Estimated by a model fitted to DFT

film of TaN(10-10) (P-6m2) on cubic ZnS(100) by surrogate r²SCAN+rVV10 (remark: this method failed a lab check: work of separation) => work of separation 0.57 J/m²
film of PdGa(110) on Sr2Nb2O7(010) by surrogate r²SCAN+rVV10 (remark: this method failed a lab check: work of separation) => work of separation 0.89 J/m²
film of Ti2InN(0001) on trigonal GeO2(10-10) by surrogate r²SCAN+rVV10 (remark: this method failed a lab check: work of separation) => work of separation 4.47 J/m²
film of YSF(0001) on Ba2NF(0001) by surrogate r²SCAN+rVV10 => work of separation 1.32 J/m²
Ru(0001) on HfSiO4(100) (zircon structure) by surrogate r²SCAN+rVV10 (remark: this method failed a lab check: a work of adhesion's change between two substrates) => work of separation 0.99 J/m²
F-43m GaAs(111)B on Fm-3m Li2S(111) by surrogate r²SCAN+rVV10 => work of separation 0.78 J/m²
film of VNi3(001) on SnTe(100) by surrogate r²SCAN+rVV10 (remark: this method failed a lab check: work of separation) => work of separation 2.39 J/m²
film of PtIn2(111) on PdHg(101) by surrogate r²SCAN+rVV10 => work of separation 1.68 J/m²
Rh(111) bonded to Pd2Si(10−11) by surrogate r²SCAN+rVV10 (remark: this method has passed no lab check, and failed one on pairs that react) => work of separation 3.56 J/m²
film of Ti2GaC(0001) on ZnV2O6(10-1) by surrogate r²SCAN+rVV10 (remark: this method failed a lab check: work of separation) => work of separation 4.45 J/m²
film of hexagonal YSi2(11-20) on YB4(100) by surrogate r²SCAN+rVV10 => work of separation 2.93 J/m²
P6/mmm YCo5(0001) on Pm-3m TmAu(111) by surrogate r²SCAN+rVV10 => work of separation 3.79 J/m²